Approximate values: calculated results with some random noise added.

In the case of Mg hopping between interstitial positions in HfO₂ (Pca2₁, polar orthorhombic, +2 charge state), the upper bound on the migration barrier in the (0 1 0) plane from approximate DFT (r2SCAN) is about 2.58 eV.
For reference, the approximate DFT (r2SCAN) upper bound on the migration barrier in the (1 0 0) plane for Br hopping between interstitial positions in Ga₂O₃ (C2/m, β-phase, -1 charge state) (remark: In r2SCAN a form with the displaced host atom further from the guest, or the host further rearranged, lies up to 0.2 eV below the lowest compact form) is about 3.7 eV.
This section concerns Zr hopping between interstitial positions in La₂O₃ (P3̄m1, hexagonal, +2 charge state, unpaired electrons: 2), whose upper limit of the migration energy for three-dimensional diffusion in approximate DFT (r2SCAN) is about 2.8 eV.
As for Cu migration by the interstitial mechanism in BeO (P63mc, wurtzite, charge 0, unpaired electrons: 1), the upper limit of the migration energy for three-dimensional diffusion with approximate DFT (r2SCAN) comes out at about 1.5 eV.
For vanadium migration by the vacancy mechanism in TiSi2 (Fddd, C54, on Ti's site, paired with a vacancy of Ti), approximate DFT (r2SCAN) gives the upper limit of the migration energy for three-dimensional diffusion as about 4.32 eV.
For a system consisting of Zr hopping between interstitial positions in WSe₂ (P6₃/mmc, bulk 2H, +2 charge state, unpaired electrons: 2) (remark: r2SCAN's barrier changed by -0.15 eV from the smaller supercell to the larger, so it may not be converged in the cell's size), the approximate DFT (r2SCAN) upper limit of the migration energy for three-dimensional diffusion is about 3.41 eV.
For the upper limit of the migration energy for three-dimensional diffusion for the Al–vacancy pair moving on the Hf sublattice in HfO₂ (Pca2₁, polar orthorhombic, -5 charge state) (remark: The guest and the vacancy have formal charges of one sign, so they may repel, and be kept together only by the definition), the approximate DFT (r2SCAN) value is about 3.33 eV.
For the upper limit of the migration energy for three-dimensional diffusion for C migration by the interstitial mechanism in HfO2 (P21/c, monoclinic, charge -2), the approximate DFT (r2SCAN) value is about 2.28 eV.
The approximate DFT (r2SCAN) functional places the upper bound on the migration barrier in the (1 0 0) plane for Zr hopping between interstitial positions in Si₂N₂O (Cmc2₁, orthorhombic, +2 charge state, unpaired electrons: 2) at 3.9 eV.
Method: approximate DFT (r2SCAN); property: upper limit of the migration energy for three-dimensional diffusion; structure: the P–vacancy pair moving on the Si sublattice in TiSi₂ (Fddd, C54); value: 1.40 eV.
This section concerns Ru hopping between interstitial positions in ZrSiO₄ (I4₁/amd, zircon-type, +1 charge state, unpaired electrons: 1) (remark: If the spin changes on the way, to 3 unpaired electrons, the barrier in r2SCAN could be as low as 1.00 eV; If the spin changes on the way, to 3 unpaired electrons, the barrier in HSE06 could be as low as 1.02 eV), whose upper limit of the migration energy for three-dimensional diffusion in approximate DFT (r2SCAN) is 2.9 eV.
This section concerns Ta hopping between interstitial positions in Ga₂O₃ (C2/m, β-phase, +3 charge state) (remark: In r2SCAN a form with the displaced host atom further from the guest, or the host further rearranged, lies up to 0.5 eV below the lowest compact form), whose upper bound on the migration barrier in the (1 0 0) plane in approximate DFT (r2SCAN) is about 2.12 eV.
The value we adopt for the approximate DFT (r2SCAN) upper limit of the migration energy for three-dimensional diffusion of Mo hopping between interstitial positions in YOF (R3̄m, rhombohedral, +2 charge state) (remark: In r2SCAN the search met a form with two or more host atoms on other elements' sites, 3.9 eV under the path's top; The program warned of excitonic_instability at the lowest form or on the highest hop, so an electronic state may not be the lowest) is about 6.13 eV.
For a system consisting of the Y–vacancy pair moving on the Ga sublattice in Ga₂O₃ (C2/m, β-phase, -3 charge state) (remark: r2SCAN's barrier changed by +0.34 eV from the smaller supercell to the larger, so it may not be converged in the cell's size; In r2SCAN a form with the empty site further from the guest, or the host further rearranged, lies up to 0.2 eV below the lowest compact form), the approximate DFT (r2SCAN) upper bound on the migration barrier in the (1 0 0) plane is about 2.3 eV.
With approximate DFT (r2SCAN), the upper limit of the migration energy for three-dimensional diffusion for As hopping between interstitial positions in ordered Hf₀.₅Zr₀.₅O₂ (Pc, ordered ferroelectric, +5 charge state) is 4.14 eV.
Approximate DFT (r2SCAN) | the Zn–vacancy pair moving on the Al sublattice in AlN (-4 charge state) (remark: The guest and the vacancy have formal charges of one sign, so they may repel, and be kept together only by the definition) | upper limit of the migration energy for three-dimensional diffusion | about 2.99 eV
As for the Hf–vacancy pair moving on the Ti sublattice in TiO₂ (I4₁/amd, anatase, -4 charge state) (remark: The r2SCAN search in 216 sites also met a path whose top is at only about 2.3 eV), the upper limit of the migration energy for three-dimensional diffusion with approximate DFT (r2SCAN) comes out at 2.63 eV.
